Estimated by a model fitted to DFT

crystal & method & remark & work per unit area to separate the interface into two free surfaces [J/m²] \\
\hline
cubic LuPd(111)/monoclinic AsS2(100) & ML-predicted r2SCAN+rVV10 & this method failed a lab check: work of separation & 3.82 \\